| Formula | Space group | System | Method | E_surf [J m-2] |
|---|---|---|---|---|
| Ta₃Te₄ | P6₃/m | (112̄0)-oriented surface | ML-DFT (r2SCAN) | 0.57 |
| Gd₄C₂Cl₃ | Pnma | (001)-oriented surface | ML-r2SCAN+rVV10 | 0.38 |
| Zr₂Cu₂Al | Cmmm | (041)-oriented surface | ML-DFT (r2SCAN) | 1.81 |
| LiPa₉O₂₀ | P1̄ | (31̄1)-oriented surface | ML-DFT (PBEsol) | 1.04 |
| WNiB | P6̄2m | (202̄1)-oriented surface | ML-DFT (PBEsol) | 3.28 |
| Fe₂Ru₃RhSn₂ | Amm2 | (110)-oriented surface | ML-DFT (r2SCAN) | 1.74 |
| Sc6AgGa5 | Cmmm | (111) surface | ML-DFT (r2SCAN) | 1.41 |
| Co₂In | I4/mmm | (001)-oriented surface | ML-DFT (r2SCAN) | 0.88 |